Estimated by a model fitted to DFT

* I4/mmm TaNi₂(001)/Fm-3m ErSb(100) interface: estimated r2SCAN+rVV10 work of separation 2.78 J/m²
* Fm-3m NiSi₂(111)/R-3m TlSbTe₂(0001) interface: estimated r2SCAN+rVV10 (remark: this method failed a lab check: work of separation) work of separation 0.46 J/m²
* I4/mmm Gd₂BiO₂(101)/Fm-3m Ag(110) interface: estimated r2SCAN+rVV10 work of separation 1.16 J/m²
* P-3m1 Ni₂In₃(01-11)/Cmcm Pd₃S(001) interface: estimated r2SCAN+rVV10 work of separation 2.62 J/m²
* Fm-3m Au(110)/Fm-3m Ir(110) interface: estimated r2SCAN+rVV10 work of separation 3.34 J/m²
* Pm-3m HfIr₃(111)/P6₃mc AlN(11-20) interface: estimated r2SCAN+rVV10 (remark: this method failed a lab check: work of separation) work of separation 2.88 J/m²
* Pm-3m YPt₃(100)/P4₂/mnm TiO₂(100) interface: estimated r2SCAN+rVV10 (remark: this method failed a lab check: work of separation) work of separation 1.36 J/m²
* P4/mmm BaNb₇O₉(001)/F-43m InAs(110) interface: estimated r2SCAN+rVV10 (remark: this method failed a lab check: work of separation) work of separation 0.71 J/m²
* P6₃/mmc Ta₄AlC₃(0001)/Fm-3m NbN(100) interface: estimated r2SCAN+rVV10 work of separation 3.15 J/m²
* Fm-3m PmPo(100)/P4/nmm PaAs₂(001) interface: estimated r2SCAN+rVV10 work of separation 1.09 J/m²
* R-3m AgScO2(01-12) on C2/m CuNbO3(110): estimated r2SCAN+rVV10 work of separation 1.28 J/m²
* Im-3m Cs(110)/Fm-3m Cu(110) interface: estimated r2SCAN+rVV10 work of separation 0.92 J/m²
* P-4m2 AlGaAs₂(001) [zincblende (100)]/Pnma SrSnO₃(101) interface: estimated r2SCAN+rVV10 work of separation 1.39 J/m²
* P-3m1 Ag₂F(10-10)/P-3m1 Ag₂BaS₂(0001) interface: estimated r2SCAN+rVV10 (remark: this method failed a lab check: work of separation) work of separation 0.97 J/m²
* P63/mmc Hf(0001) on P63/mmc RhTe(10-10): estimated r2SCAN+rVV10 work of separation 3.34 J/m²
* P63/mmc Pr(0001) on P-3m1 Sb2Te(0001): estimated r2SCAN+rVV10 work of separation 1.84 J/m²
* Ce(001) on a Hf-terminated HfB₂(0001) (aluminium diboride structure) substrate: estimated r2SCAN+rVV10 (remark: this method has passed no lab check, and failed one on pairs that react) work of separation 2.95 J/m²
* Fm-3m NdSb(100)/Pnma PbCl₂(001) interface: estimated r2SCAN+rVV10 (remark: this method failed a lab check: work of separation) work of separation 0.42 J/m²
* R-3m AgScO2(0001) on F-43m ZnS(100): estimated r2SCAN+rVV10 work of separation 1.99 J/m²
* R-3m RbSmSe2(0001) on Fm-3m PbSe(100): estimated r2SCAN+rVV10 work of separation 0.23 J/m²
* Pnma CoB(210)/P2₁/m Bi₂In₄S₉(100) interface: estimated r2SCAN+rVV10 (remark: this method failed a lab check: work of separation) work of separation 0.96 J/m²
* Fm-3m Pd(111)/Fm-3m K₂PtCl₆(100) interface: estimated r2SCAN+rVV10 (remark: this method failed a lab check: work of separation) work of separation 0.42 J/m²
* Pm-3m Cu3Au(110) on R-3 BiI3(01-12): estimated r2SCAN+rVV10 (remark: this method failed a lab check: work of separation) work of separation 1.07 J/m²
* AgMg(110) on a MoN(10−10) (δ-MoN structure) substrate: estimated r2SCAN+rVV10 (remark: this method has passed no lab check, and failed one on pairs that react) work of separation 2.02 J/m²